| formula | space group | method | ω_p [eV] |
|---|---|---|---|
| V4AuC2Sb | P-6m2 | ML-DFT-r2SCAN | 3.13 |
| MgTa4Pt5 | P4/mmm | ML-DFT-r2SCAN | 5.61 |